These calculated values have been blurred a little, so none is exact

At the approximate HSE06 level, a defect pair of lutetium substituting for hafnium and titanium substituting for hafnium (LuHf–TiHf) in m-HfO2 shows a transition level ε(2-/3-) measured from the VBM of 5.57 eV.